Estimates, from a fitted model

ML-estimated Debye temperature [K]:
LaCr$_4$P$_{12}$ = 560
Ni$_2$Ag$_{0.2}$Tl$_{0.8}$Se$_2$ = 180
cubic Re$_3$Sb (space group Pm$\bar{3}$n) = 270
Zn$_2$Dy$_5$Sn$_7$ = 240
TbSiAg = 340
FeYb$_2$Au$_8$ = 170
orthorhombic LiFeH$_6$C$_4$F$_4$O$_2$ (space group P2$_1$2$_1$2$_1$) = 320
LuCo = 280
hexagonal Cr$_{1.47}$Fe$_{0.53}$As (space group P$\bar{6}$2m) = 350
ScRhO$_3$ = 530
I$_4$NbIr = 130
Cr0.5Al0.5F3 = 540
Ir$_{0.46}$Rh$_{0.54}$ = 450
BaMo$_{0.9}$Ru$_{0.1}$O$_4$ = 290
Re0.98Fe0.02 = 410
GaSbPd (space group F-43m) = 210